Estimates for ideal, clean interfaces

Compound & Theory & Remark & Interfacial work of separation [J/m^2] \\
\hline
cubic Laves phase PrPt2(110) on a hexagonal Ta2GaC(0001) substrate & surrogate r2SCAN+rVV10 & - & 4.2 \\
Fd-3m MgAl2O4(110) on Pnma LaInO3(100) & surrogate r2SCAN+rVV10 & - & 2.28 \\
P63/mmc Pt2Si3(0001) on R-3m RbPrSe2(10-14) & surrogate r2SCAN+rVV10 & this method failed a lab check: work of separation & 0.91 \\
HfO2(100) (polar orthorhombic hafnia type)–Zr(0001) interface & surrogate r2SCAN+rVV10 & this method failed a lab check: a work of adhesion's change between two substrates & 2.49 \\
orthorhombic Cu3Ge(001) on a rhombohedral CsICl2(01-12) substrate & surrogate r2SCAN+rVV10 & this method failed a lab check: work of separation & 0.44 \\
L10 MnPt(001) on an orthorhombic SrSn(111) substrate & surrogate r2SCAN+rVV10 & - & 2.14 \\
Fm-3m Pb(100) on Cc Cu2GeSe3(010) & surrogate r2SCAN+rVV10 & this method failed a lab check: work of separation & 0.76 \\
γ′-Cu3Al(001) on a TiSi2(010) [Fddd] substrate & surrogate r2SCAN+rVV10 & - & 2.69 \\